Surrogate-model predictions

| crystal | functional | W_sep [J/m^2] |
|---|---|---|
| hexagonal PtSb (10-10)/B2 HoRh (110) | ML-predicted r2SCAN+rVV10 | 2.14 |